Estimated by a model fitted to DFT

{"compound": "monoclinic HfO2", "system": "one Li atom in place of a host Hf atom immediately neighbouring Cd at a site normally held by Hf", "method": "estimated HSE06", "remark": "shallow levels aren't counted", "transition level above valence band (-3/-5) [eV]": 2.43}
{"compound": "Al2O3", "space_group": "C2/m", "system": "Ru migration by the interstitial mechanism, θ-phase, charge 0", "method": "ML-predicted r2SCAN", "rate-limiting migration barrier [eV]": 0.65}
{"compound": "4H-SiC", "system": "Al on Si's site next to Ca on C's site", "method": "estimated HSE06", "neutral complex dissociation energy [eV]": 2.07}
{"compound": "zinc-blende SiGe", "space_group": "F-43m", "system": "nearest-neighbour configuration of Au on the Ge sublattice and one Si atom in an interstitial position, an ordered alloy", "method": "surrogate HSE06", "binding energy for Au_Ge(-1) + Si_i(+2) → Au_Ge–Si_i(+1) [eV]": 2.27}
{"compound": "h-BN", "space_group": "P63/mmc", "system": "complex of Cl substituting for N and the Cu-on-B substitution at nearest-neighbour separation", "method": "ML-predicted HSE06", "remark": "shallow levels aren't counted", "transition level for 0/-1 relative to the VBM [eV]": 4.08}
{"compound": "β-Ga2O3", "space_group": "C2/m", "system": "complex of a Be_i interstitial and a Ni_i interstitial", "method": "ML-predicted HSE06", "energy released by the reaction Be_i(+2) + Ni_i(0) → Be_i–Ni_i(+2) [eV]": 0.23}
{"compound": "GeO2", "space_group": "P42/mnm", "system": "migration of interstitial C, rutile, charge +4", "method": "surrogate r2SCAN", "migration energy [eV]": 1.23}
{"compound": "silicon", "system": "vanadium interstitial adjacent to a substitutional N atom", "method": "ML-estimated hybrid DFT (HSE06)", "E_bind (p-type limit, E_F = E_v, isolated defects minus complex) [eV]": 0.99}
{"compound": "wurtzite BeO", "system": "interstitially diffusing Sb [0]", "method": "estimated r2SCAN", "activation energy for migration [eV]": 1.38}
{"compound": "β-Si3N4", "system": "Be_Si-K_i complex", "method": "surrogate HSE06", "remark": "shallow levels aren't counted", "+1/0 level, VBM-referenced [eV]": 0.21}
{"compound": "Hf0.5Zr0.5O2 in hafnia's polar orthorhombic form, with Hf and Zr in alternate (001) planes", "system": "Mn occupying one Zr site as a nearest neighbour of W occupying one Hf site", "method": "estimated HSE06", "remark": "shallow levels aren't counted", "energy of the +3/+2 transition below the conduction band bottom [eV]": 4.78}
{"compound": "hafnon, HfSiO4", "system": "In on Si's site next to a vacancy of O", "method": "surrogate HSE06", "binding energy for all-neutral constituents [eV]": 4.23}
{"compound": "rock-salt MgO", "system": "Be_Mg-Ni_i complex", "method": "surrogate HSE06", "binding energy of the +1 complex [eV]": 1}
{"compound": "monoclinic zirconia", "system": "vanadium interstitial defect adjacent to an In-for-Zr substitution", "method": "ML-estimated DFT-HSE06", "remark": "shallow levels aren't counted", "triple acceptor level (−2/−3) above Ev [eV]": 5.16}
{"compound": "wurtzite GaN", "system": "O on N's site next to interstitial O", "method": "ML-predicted HSE06", "fixed-charge binding energy for O_N(+1) + O_i(-2) → O_N–O_i(-1) [eV]": 2.2}
{"compound": "2H-AlN", "system": "Mn interstitial beside a K interstitial", "method": "ML-predicted HSE06", "binding energy in the neutral charge state [eV]": 1.13}